Machine-learning estimates, not calculations

{"compound": "tetragonal BaZrN2 (001) covered by tetragonal PbClF (001)", "method": "estimated r²SCAN+rVV10", "work of separation [J/m²]": 0.58}
{"compound": "Ir(111) on Re-ended ReB2(0001) (rhenium diboride structure)", "method": "estimated r²SCAN+rVV10", "remark": "this method has passed no lab check, and failed one on pairs that react", "work of separation [J/m²]": 5.6}
{"compound": "orthorhombic Ba2ZnBi2 (110) covered by trigonal Pr2O2Se (0001)", "method": "estimated r²SCAN+rVV10", "work of separation [J/m²]": 0.48}
{"compound": "Pm-3m YZn(100) on F-43m GaAs(110)", "method": "estimated r²SCAN+rVV10", "remark": "this method failed a lab check: work of separation", "work of separation [J/m²]": 2.19}
{"compound": "2H delafossite AgAlO2 (10-10) covered by hexagonal Hf (0001)", "method": "estimated r²SCAN+rVV10", "remark": "this method failed a lab check: work of separation", "work of separation [J/m²]": 3.63}
{"compound": "cubic SrSe (100) covered by cubic Laves phase MgCu2 (100)", "method": "estimated r²SCAN+rVV10", "remark": "this method failed a lab check: work of separation", "work of separation [J/m²]": 0.8}
{"compound": "Pnma Sr2Si(100) on Cmc21 Si2N2O(110)", "method": "estimated r²SCAN+rVV10", "work of separation [J/m²]": 2.54}
{"compound": "RuAl (110) deposited on SiC (10−10) (4H type)", "method": "estimated r²SCAN+rVV10", "remark": "this method failed its lab check", "work of separation [J/m²]": 3.3}
{"compound": "trigonal SrMg2N2 (0001) covered by monoclinic NbTe2 (20-1)", "method": "estimated r²SCAN+rVV10", "remark": "this method failed a lab check: work of separation", "work of separation [J/m²]": 0.74}
{"compound": "cubic AgCl (110) covered by trigonal SrMg2As2 (0001)", "method": "estimated r²SCAN+rVV10", "work of separation [J/m²]": 1.25}
{"compound": "I4/mmm TiH2(101) on Pbcn Mo2C(010)", "method": "estimated r²SCAN+rVV10", "work of separation [J/m²]": 3.43}
{"compound": "trigonal BeF2 (10-10) covered by α-Ga (100)", "method": "estimated r²SCAN+rVV10", "remark": "this method failed a lab check: work of separation", "work of separation [J/m²]": 0.41}
{"compound": "Pn-3m Ag2O(100) on P42/m PdS(001)", "method": "estimated r²SCAN+rVV10", "work of separation [J/m²]": 1.93}
{"compound": "orthorhombic YF3 (010) covered by cubic SrS (100)", "method": "estimated r²SCAN+rVV10", "work of separation [J/m²]": 0.54}
{"compound": "Zn(0001) on TiSi2(010) (C49 structure)", "method": "estimated r²SCAN+rVV10", "remark": "this method has passed no lab check, and failed one on pairs that react", "work of separation [J/m²]": 1.68}
{"compound": "pyrite-type PdSb2 (110) covered by hexagonal NbAu2 (10-10)", "method": "estimated r²SCAN+rVV10", "work of separation [J/m²]": 3.16}
{"compound": "Fm-3m Ag(111) on P63/mmc Ru2B3(10-11)", "method": "estimated r²SCAN+rVV10", "work of separation [J/m²]": 2.73}
{"compound": "tetragonal NbRu (101) covered by face-centered cubic Pb (100)", "method": "estimated r²SCAN+rVV10", "work of separation [J/m²]": 2.29}
{"compound": "F-43m ZnSe(110) on Immm Sr2PdO3(001)", "method": "estimated r²SCAN+rVV10", "work of separation [J/m²]": 0.53}
{"compound": "cubic Cs2PtCl6 (110) covered by cubic YbHg (110)", "method": "estimated r²SCAN+rVV10", "remark": "this method failed a lab check: work of separation", "work of separation [J/m²]": 1.58}
{"compound": "cubic PbSe (110) covered by P-Ti3AlC (110)", "method": "estimated r²SCAN+rVV10", "remark": "this method failed a lab check: work of separation", "work of separation [J/m²]": 2.88}
{"compound": "cubic AgBr (100) covered by hexagonal CuScO2 (10-10)", "method": "estimated r²SCAN+rVV10", "work of separation [J/m²]": 0.57}
{"compound": "R-3m Sb(0001) on F-43m GaSb(111)A", "method": "estimated r²SCAN+rVV10", "remark": "this method failed a lab check: work of separation", "work of separation [J/m²]": 0.57}
{"compound": "Pd (001) deposited on GeO2 (101) (rutile type)", "method": "estimated r²SCAN+rVV10", "remark": "this method failed a lab check: a work of adhesion's change between two substrates", "work of separation [J/m²]": 1.56}